amorphous Co66P12Mo16C6 was studied in ML-DFT-r2SCAN (remark: a learned potential made the glass), where its energy of formation ΔEf equals 0.06 eV/atom.
Fm-3m CdF2(111) on F-43m BP(111)B was studied in ML-r²SCAN+rVV10 with HSE06 band edges, where its valence band discontinuity ΔEv (positive if higher in CdF2) equals -4.15 eV.
Within ML-r²SCAN+rVV10, hexagonal MoS2(0001) deposited on fcc Ni(111), fit 2 (remark: this method failed a lab check) is found to have a W_sep of 1.42 J/m2.
Within ML-DFT-HSE06, the (100) Ba3ScSb3 surface [P21/c] (from the bulk band edges) is found to have an IP of 3.98 eV.